Surrogate-model predictions for real and hypothetical materials.

When Cd7Ti8GeTe8O48 (P312, No. 149) is calculated with ML-HSEsol, the estimated band gap Eg is 3.70 eV. When Rb3SnTe3 (C2/c, No. 15) is calculated with ML-HSE06 hybrid DFT, the estimated band gap Eg is 1.85 eV. When SrGeN2 (I-42d, No. 122) is calculated with ML-DD-RSH-CAM with spin-orbit coupling, the estimated band gap Eg is 4.39 eV. When Mg3Si2PS2 (P3m1, No. 156) is calculated with ML-HSE06 hybrid DFT, the estimated band gap Eg is 0.28 eV. When RbY6Te3Se9 (C2/m, No. 12) is calculated with ML-HSE06 hybrid DFT, the estimated band gap Eg is 0.00 eV. When Ag3PuF8 (C2/m) is calculated with ML-HSE06 hybrid DFT, the estimated band gap Eg is 0.12 eV. We ran ML-HSE06 hybrid DFT on Rb2WF7 (C2/c) and found that its estimated band gap Eg is 2.30 eV. When C16H14MnN8 (P2_1/c, No. 14) is calculated with ML-G0W0 with spin-orbit coupling, the estimated band gap Eg is 4.17 eV. We ran ML-HSE06 hybrid DFT on CeO(SeO4) (C2/c, No. 15) and found that its estimated band gap Eg is 3.66 eV. We ran ML-HSE06 hybrid DFT on Ag3Te2PPd5 (I-42m, No. 121) and found that its estimated band gap Eg is 0.00 eV. We ran ML-HSE06 hybrid DFT on V3O2Po4 (C2/m, No. 12) and found that its estimated band gap Eg is 0.00 eV. We ran ML-HSE06 hybrid DFT on CsK2ThBr6 (R3, No. 146) and found that its estimated band gap Eg is 2.46 eV. We ran ML-HSE06 hybrid DFT on Sn3Ge3N8 (R-3m) and found that its estimated band gap Eg is 2.23 eV. When NiSn2AuSe6 (Cc, No. 9) is calculated with ML-GW (G₀W₀@HSE06), the estimated band gap Eg is 0.76 eV. When Ta5Cu10Ag5Te8Se12 (P4/nmm, No. 129) is calculated with ML-DD-RSH-CAM with spin-orbit coupling, the estimated band gap Eg is 1.88 eV. We ran ML-HSE06 hybrid DFT on CsIO4 (Pnma) and found that its estimated band gap Eg is 4.80 eV.